Estimates, from a fitted model

# ML-estimated fundamental gap [electronvolts]; ML-estimated formation energy [eV/atom]; ML-estimated static dielectric constant; ML-estimated volume per atom V₀ [Å^3]; ML-estimated Debye temperature [K]
As3GeInZn: 0.82 -0.23 14.9 24.2 278
Ag2Ge2Zn3Se8: 1.67 -0.50 10.6 24.0 224
Ag2Ca2FS5: 1.97 -1.3 14.2 20.2 265
potassium thulium telluride KTmTe2 [R-3m, No. 166]: 2.44 -1.6 11.3 34.4 186
K4.2Na1.8Ti2S6O: 2.76 -1.7 8.1 26.0 237
Ta3F0.2Cl7.8: 1.29 -1.5 6.6 22.8 197
Ni2MnSi2O7: 4.10 -2.4 8.0 10.53 590
B10CaFe6Gd2O28: 2.66 -2.5 13.6 9.99 571
K3Nb2SSe11Y2: 1.43 -1.3 12.9 27.0 195
silver titanium selenide Ag2TiSe3: 0.65 -0.64 28.6 21.9 169
Ti0.0207Ge0.0023Cr2.002Se3: 0.76 -0.71 16.4 19.58 279
CaOSSr: 4.35 -2.8 11.5 20.2 372
Na3Y3Te2O12: 4.13 -2.6 12.3 12.90 484
Cd0.99As0.01O [Fm-3m, No. 225]: 2.49 -1.3 18.4 12.97 346
ytterbium thallium sulfide YbTlS2: 1.73 -1.5 22.1 24.8 194
BrCdCl: 5.03 -1.2 8.8 26.8 163
AsCdK4P: 1.27 -0.49 9.0 37.3 185
Cd4SnSe6: 1.49 -0.59 11.4 27.5 176
zirconium titanium oxide ZrTi4O6: 0.33 -3.0 17.5 10.95 593
Na1.9Ag0.1S5: 2.16 -0.60 8.2 23.4 238
Cs7Mg3Cl13: 7.48 -2.3 6.4 32.5 170
Cl2OS7: 2.75 -0.24 5.3 25.2 178
As2Ca2OSr2: 1.61 -1.9 23.6 24.6 314
rubidium neodymium magnesium sulfide RbNdMgS3: 3.45 -1.9 10.9 26.8 253
Ag2Se4SiZn: 2.36 -0.48 9.1 23.7 204
strontium beryllium arsenide SrBe2As2: 1.36 -0.74 13.6 18.95 393
Na1.95K0.05Si2Hg3S8: 2.86 -0.73 13.2 23.5 194
Ba4Ti2Ru0.7Pt0.3O10: 1.71 -3.0 23.9 14.74 358
Pb0.8Ba0.2Se [Fm-3m]: 0.65 -0.8 127 30.0 174
InK2O2S [Cc, No. 9]: 2.82 -1.6 8.7 21.3 268
GaAs0.95Sb0.05: 1.24 -0.39 13.3 23.0 339
lanthanum gadolinium oxide LaGdO3: 5.60 -3.8 28.3 15.52 384